Estimates for ideal, clean interfaces

Formula  Theory  Remark  Interfacial work of separation [J m-2]
Fm-3m Al(111)/I222 Ag2BaSnS4(100) junction  ML-predicted r2SCAN+rVV10  this method failed a lab check: work of separation  0.86